Machine-learning estimates for materials that may not exist:

Q: What does ML-r2SCAN+U give for one barium and one nickel atom with their lattice sites swapped in Ba3NiO4 in Pm-3m (charge: 0)?
A: The ΔE for site exchange of a nearby atom pair is 3.02 eV.

Q: What does ML-r2SCAN with HSE06's shift give for a-Sn0.58Al0.42O1.79 (remark: a learned potential made the glass; this method failed a lab check)?
A: The estimated band gap energy by the Tauc method is 2.92 eV.